Surrogate-model predictions

| formula | space group | case | method | remark | result |
|---|---|---|---|---|---|
| monoclinic Ga2O3 | - | Sc_Ga-Mo_Ga pair | ML-hybrid DFT (HSE06) | shallow levels aren't counted | E(+1/0) - E_VBM 3.13 eV |
| 4H-SiC | P63mc | Cl at an interstitial site next to vanadium substituting for Si | estimated hybrid DFT (HSE06) | shallow levels aren't counted | E(0/−2) - E_VBM 2.86 eV |
| h-BN | P63/mmc | Hf on B's site next to N on B's site | surrogate hybrid DFT (HSE06) | shallow levels aren't counted | E(−1/−2) - E_VBM 5.42 eV |
| monoclinic ZrO2 | P21/c | S on O's site next to Ti on Zr's site | surrogate hybrid DFT (HSE06) | shallow levels aren't counted | E(+2/0) - E_VBM 2.02 eV |
| alpha-quartz SiO2 | P3221 | Y_Si-Te_O pair | ML-predicted hybrid DFT (HSE06) | shallow levels aren't counted | E(0/−1) - E_VBM 3.92 eV |
| Si-I | - | Co_i-Pt_Si pair | ML-predicted hybrid DFT (HSE06) | shallow levels aren't counted | E(0/−1) - E_VBM 0.86 eV |
| w-AlN | - | Cl_i-Ge_Al pair | ML-predicted hybrid DFT (HSE06) | shallow levels aren't counted | E(+2/+1) - E_VBM 2.46 eV |
| α-Al2O3 | R-3c | Ni_i-V_Al pair | surrogate hybrid DFT (HSE06) | shallow levels aren't counted | E(+1/0) - E_VBM 1.65 eV |
| C | Fd-3m | As on C's site next to interstitial Na | estimated hybrid DFT (HSE06) | shallow levels aren't counted | E(+1/0) - E_VBM 4.05 eV |
| beta-Si3N4 | - | Re_Si-Hf_Si pair | ML-hybrid DFT (HSE06) | shallow levels aren't counted | E(+2/+1) - E_VBM 0.91 eV |
| rutile TiO2 | P42/mnm | H_i-Cu_i pair | estimated hybrid DFT (HSE06) | shallow levels aren't counted | E(+4/+3) - E_VBM 0.26 eV |
| cubic In2O3 | - | C_In-Al_In pair | estimated hybrid DFT (HSE06) | shallow levels aren't counted | E(+3/+2) - E_VBM 0.21 eV |
| wurtzite GaN | - | Sc_Ga-Ca_Ga pair | ML-hybrid DFT (HSE06) | shallow levels aren't counted | E(+1/0) - E_VBM 0.07 eV |
| 2H-MoS2 | P63/mmc | O_S-Mg_Mo pair | estimated hybrid DFT (HSE06) | shallow levels aren't counted | E(−2/−3) - E_VBM 1.14 eV |
| 2H-WSe2 | - | Sc_W-Nb_W pair | ML-hybrid DFT (HSE06) | shallow levels aren't counted | E(0/−1) - E_VBM 0.49 eV |
| ordered Hf0.5Zr0.5O2 | Pc | Co_i-W_Hf pair, modeled as an ordered alloy | ML-estimated hybrid DFT (HSE06) | shallow levels aren't counted | E(+1/0) - E_VBM 4.14 eV |
| cassiterite (SnO2) | - | O_i-Fe_i pair | estimated hybrid DFT (HSE06) | shallow levels aren't counted | E(+2/+1) - E_VBM 1.44 eV |
| sinoite (Si2N2O) | - | Si_i-In_Si pair | ML-estimated hybrid DFT (HSE06) | shallow levels aren't counted | E(+1/0) - E_VBM 4.05 eV |
| monoclinic HfO2 | P21/c | S on O's site next to interstitial C | ML-predicted hybrid DFT (HSE06) | shallow levels aren't counted | E(−3/−4) - E_VBM 5.65 eV |
| HfSiO4 | I41/amd | Be on Si's site next to W on Si's site | ML-estimated hybrid DFT (HSE06) | shallow levels aren't counted | E(−1/−2) - E_VBM 4.88 eV |
| diamond-cubic Ge | Fd-3m | N_i-S_Ge pair | surrogate hybrid DFT (HSE06) | shallow levels aren't counted | E(+1/0) - E_VBM 0.54 eV |
| CaF2 | Fm-3m | C_i-V_Ca pair | ML-hybrid DFT (HSE06) | shallow levels aren't counted | E(+3/+2) - E_VBM 0.97 eV |
| zinc blende Si0.5Ge0.5 | - | O_i-Pt_Si pair, modeled as an ordered alloy | surrogate hybrid DFT (HSE06) | shallow levels aren't counted | E(−1/−2) - E_VBM 1.08 eV |
| zinc blende ZnS | F-43m | N_i-Ca_Zn pair | ML-estimated hybrid DFT (HSE06) | shallow levels aren't counted | E(+2/+1) - E_VBM 0.17 eV |
| quartz-type GeO2 | - | Ti_Ge-Si_Ge pair | ML-predicted hybrid DFT (HSE06) | shallow levels aren't counted | E(+1/0) - E_VBM 0.42 eV |
| rock salt MgO | - | Cl_i-O_Mg pair | ML-hybrid DFT (HSE06) | shallow levels aren't counted | E(+1/0) - E_VBM 2.99 eV |
| cubic Sc2O3 | Ia-3 | F on O's site next to Sr on Sc's site | surrogate hybrid DFT (HSE06) | shallow levels aren't counted | E(+1/0) - E_VBM 0.53 eV |
| InGaZnO4 | P2/m | Zn on Ga's site next to interstitial Mn, an ordered alloy | surrogate hybrid DFT (HSE06) | shallow levels aren't counted | E(+1/0) - E_VBM 2.67 eV |